Estimated by a model fitted to DFT

* 4H-SiC [P6₃mc, #186], phosphorus–nitrogen complex (P_Si–N_Si): ML-HSE06 hybrid DFT E_bind (positive if bound) for N_Si (q = +1) + P_Si (q = +1) → (N_Si–P_Si) (q = +2) -0.35 eV
* Si-I, hydrogen–chromium complex (Hᵢ–Crᵢ): estimated HSE06 hybrid DFT E_bind (positive if bound) for Crᵢ (q = +1) + Hᵢ (q = -1) → (Crᵢ–Hᵢ) (q = 0) 1.61 eV
* wurtzite AlN [P6₃mc, #186], aluminum–boron complex (Alᵢ–B_Al): ML-estimated HSE06 hybrid DFT E_bind (positive if bound) for B_Al (q = 0) + Alᵢ (q = -1) → (B_Al–Alᵢ) (q = -1) 2.61 eV
* β-Ga₂O₃, scandium–lanthanum complex (Sc_Ga–La_Ga): estimated HSE06 hybrid DFT (remark: shallow levels aren't counted) transition level ε(0/+) measured down from the CBM 3.6 eV
* monoclinic ZrO₂, Asᵢ diffusion, +3 charge state: surrogate r2SCAN meta-GGA migration barrier 3.07 eV
* zinc-blende ZnSe, Ptᵢ diffusion, +1 charge state: ML-estimated r2SCAN meta-GGA migration barrier 0.31 eV
* CaF₂ [Fm3̄m, #225], hydrogen–carbon complex (Hᵢ–C_F): surrogate HSE06 hybrid DFT E_bind (positive if bound) for C_F (q = +3) + Hᵢ (q = +1) → (C_F–Hᵢ) (q = +4) 0.67 eV
* diamond-cubic C, migration of the Co_C–V_C pair, -2 charge state: ML-predicted HSE06 hybrid DFT migration barrier 6.99 eV
* wurtzite GaN [P63mc], Ca on Ga's site next to Na on Ga's site: surrogate HSE06 hybrid DFT (remark: shallow levels aren't counted) transition level ε(0/+) measured from the VBM 0.2 eV
* m-HfO₂, chromium–tantalum complex (Crᵢ–Ta_Hf): surrogate HSE06 hybrid DFT E_bind (positive if bound) for neutral defects 0.56 eV
* diamond-cubic Ge [Fd3̄m, #227], nitrogen–antimony complex (Nᵢ–Sb_Ge): ML-estimated HSE06 hybrid DFT E_bind (positive if bound) for n-type limit, EF = Ec 0.57 eV
* HfZrO4 [Pc], Ga on Hf's site next to I on O's site, an ordered alloy: surrogate HSE06 hybrid DFT E_bind (positive if bound) for Ga_Hf (q = -1) + I_O (q = -1) → (Ga_Hf–I_O) (q = -2) 1.3 eV
* tetragonal rutile SnO₂, carbon–sulfur complex (Cᵢ–S_O): surrogate HSE06 hybrid DFT E_bind (positive if bound) for S_O (q = 0) + Cᵢ (q = +2) → (S_O–Cᵢ) (q = +2) 0.37 eV
* hafnon (HfSiO₄), yttrium–indium complex (Y_Hf–In_Hf): ML-predicted HSE06 hybrid DFT (remark: shallow levels aren't counted) transition level ε(2-/-) measured from the VBM 0.83 eV
* zinc-blende CdTe [F-43m], Br on Te's site next to Ga on Cd's site: ML-predicted HSE06 hybrid DFT E_bind (positive if bound) for Br_Te (q = +1) + Ga_Cd (q = +1) + 2 e⁻ → (Br_Te–Ga_Cd) (q = 0) -0.04 eV
* MgO [Fm-3m], O on Mg's site next to Sc on Mg's site: ML-HSE06 hybrid DFT (remark: shallow levels aren't counted) transition level ε(3-/2-) measured from the VBM 5.98 eV
* theta-Al2O3 [C2/m], Mg on Al's site next to Mo on Al's site: ML-estimated HSE06 hybrid DFT (remark: shallow levels aren't counted) transition level ε(2-/-) measured from the VBM 6.29 eV
* 2H-WS2 [P63/mmc], F on S's site next to I on S's site: surrogate HSE06 hybrid DFT (remark: shallow levels aren't counted) transition level ε(0/+) measured from the VBM 0.72 eV
* zinc-blende ZnTe, Snᵢ diffusion, neutral: ML-HSE06 hybrid DFT migration barrier 0.68 eV
* sinoite (Si₂N₂O), carbon–iodine complex (Cᵢ–I_O): surrogate HSE06 hybrid DFT E_bind (positive if bound) for I_O (q = +1) + Cᵢ (q = -1) → (I_O–Cᵢ) (q = 0) 1.94 eV
* zinc-blende GaAs [F-43m], interstitial F next to interstitial H: surrogate HSE06 hybrid DFT E_bind (positive if bound) for Fᵢ (q = -1) + Hᵢ (q = +1) → (Fᵢ–Hᵢ) (q = 0) 0.95 eV
* zinc-blende ZnS, Snᵢ diffusion, +2 charge state: ML-r2SCAN meta-GGA migration barrier 1.04 eV
* InGaZnO₄ [P2/m, #10], titanium–lithium complex (Ti_Ga–Li_Ga), ordered alloy phase: ML-predicted HSE06 hybrid DFT E_bind (positive if bound) for Li_Ga (q = -2) + Ti_Ga (q = +1) → (Li_Ga–Ti_Ga) (q = -1) 1.03 eV
* zinc-blende InP, Sᵢ diffusion, -2 charge state: ML-estimated r2SCAN meta-GGA migration barrier 1.13 eV
* cubic BAs [F-43m], Ca on B's site next to Si on As's site: ML-HSE06 hybrid DFT (remark: shallow levels aren't counted) transition level ε(0/+) measured down from the CBM 1.69 eV
* rhombohedral YOF, Sᵢ diffusion, neutral: ML-r2SCAN meta-GGA migration barrier 1.05 eV
* TiO2 [I41/amd], F migration by the vacancy mechanism, anatase, on O's site, paired with a vacancy of O, charge +1: ML-HSE06 hybrid DFT migration barrier 2.38 eV
* h-BN [P6₃/mmc, #194], phosphorus–magnesium complex (P_B–Mg_B): ML-estimated HSE06 hybrid DFT (remark: shallow levels aren't counted) transition level ε(-/+) measured from the VBM 3.83 eV
* alpha-quartz SiO₂, tellurium–arsenic complex (Te_O–As_Si): ML-predicted HSE06 hybrid DFT E_bind (positive if bound) for As_Si (q = +1) + Te_O (q = +1) → (As_Si–Te_O) (q = +2) -0.15 eV